## NaGeO₄ (P1̄)
ML-r²SCAN shifted to the HSE06 gap results
optical constant n at 589 nm: 1.65

## CoYF₆ (P1̄)
ML-r²SCAN+U shifted to the HSE06 gap results
optical constant n at 589 nm: 1.53

## Ce₄OsO₁₀ (I4/m)
ML-r²SCAN+U shifted to the HSE06 gap results
optical constant n at 589 nm: 3.16

## Ca₄Ti₄SnSi₃O₂₀ (P1)
ML-r²SCAN shifted to the HSE06 gap results
optical constant n at 589 nm: 1.98

## Li₂CeLaTe₄ (P2/m)
ML-r²SCAN+rVV10 shifted to the HSE06 gap results
optical constant n at 589 nm: 2.78

## Na₂RbGdI₆ (Fm3̄m)
ML-r²SCAN+rVV10 shifted to the HSE06 gap results
optical constant n at 589 nm: 1.83

## Cr2P4O13 (P21/c)
ML-r²SCAN+U shifted to the HSE06 gap results
optical constant n at 589 nm: 1.69

## Sc(SO₄)(OH) (P2₁/c)
ML-r²SCAN shifted to the HSE06 gap results
optical constant n at 589 nm: 1.70

## GdAg₂FeO₄ (P3̄m1)
ML-r²SCAN+U shifted to the HSE06 gap results
optical constant n at 589 nm: 2.44

## SrSn4Te5 (P212121)
ML-r²SCAN shifted to the HSE06 gap + SOC results
optical constant n at 589 nm: 4.44

## Fr₂SiS₄ (C2/m)
ML-r²SCAN+rVV10 shifted to the HSE06 gap results
optical constant n at 589 nm: 2.07

## CoTiO₃ (Pnma)
ML-r²SCAN+U results
optical constant n at 589 nm: 2.70

## InGaTiF₆ (C2)
ML-r²SCAN+U shifted to the HSE06 gap results
optical constant n at 589 nm: 1.81

## BaSr₂Li₂Ti₃O₁₀ (Fmm2)
ML-r²SCAN shifted to the HSE06 gap results
optical constant n at 589 nm: 2.14

## FrMn(CO₃)₂ (R3̄)
ML-r²SCAN+U shifted to the HSE06 gap results
optical constant n at 589 nm: 1.88

## CaPb2GeS4 (P2/m)
ML-r²SCAN+rVV10 shifted to the HSE06 gap results
optical constant n at 589 nm: 4.29

## La3AgSiS7 (P63)
ML-r²SCAN shifted to the HSE06 gap results
optical constant n at 589 nm: 2.67

## PbAl₁₂S₁₉ (P6₃/mmc)
ML-r²SCAN shifted to the HSE06 gap results
optical constant n at 589 nm: 2.61

## Zn₅Mn₃O₁₂F (P6₃/m)
ML-r²SCAN+U shifted to the HSE06 gap results
optical constant n at 589 nm: 2.19

## Ra₂SrI₆ (P6̄2m)
ML-r²SCAN shifted to the HSE06 gap + SOC results
optical constant n at 589 nm: 2.10

## K₂PuBr₄Cl₂ (C2/m)
ML-r²SCAN+rVV10 shifted to the HSE06 gap results
optical constant n at 589 nm: 1.92

## SrAl₂Pd₃C₃O₁₃ (P2)
ML-r²SCAN+rVV10 shifted to the HSE06 gap results
optical constant n at 589 nm: 2.11

## TlHg₃F₇ (C2/m)
ML-r²SCAN shifted to the HSE06 gap results
optical constant n at 589 nm: 1.90

## Ba₄Y₂Fe₂O₁₁ (Pmc2₁)
ML-r²SCAN+U shifted to the HSE06 gap results
optical constant n at 589 nm: 2.28